Estimates, from a fitted model

# ML-estimated band gap energy [eV]; ML-estimated formation enthalpy [eV/atom]; ML-estimated thermal conductivity [W/(m K)]; ML-estimated average volume per atom [Å³]
Ca₃I₂S₂, 4.34, -2.2, 1.9, 30
Tb₀.₉Ca₀.₁MnO₃, 1.40, -3.0, 2.9, 11.5
Tb₃Sn₂S₈Br, 1.83, -1.5, 0.9, 23
Ag₂Sn₁₂GeSe₁₂S₃, 0.97, -0.39, 0.41, 26
Nb2PdSe2S4, 0.76, -0.9, 6.8, 19.7
Mn₃Tl₂S₄, 1.92, -0.80, 1.2, 23
Ba₉Hf₆Ga₆N₂₀, 2.34, -1.2, 2.7, 16.3
Fe₁.₉₉Co₀.₀₁O₃ (No. 12), 2.11, -1.7, 10, 10.2
NaLi₀.₄₅Ag₂.₅₅O₂ (No. 72), 1.89, -0.79, 1.1, 15.1
Ba₅In₄Sn₂As₉P, 0.61, -0.77, 1.0, 30
SrB₄S₆F₂, 3.59, -1.3, 1.8, 19.5
Bi₂Te₀.₇₈S₂.₂₂, 0.41, -0.28, 0.77, 28
La₄InSbO₉ (No. 92), 3.73, -3.1, 1.3, 16.2
RbAsPtSe₃, 1.39, -0.59, 0.9, 28
EuLiZrSe₄, 1.16, -1.7, 1.1, 25
Ag₂HgSiTe₄ (No. 82), 0.90, -0.14, 0.55, 30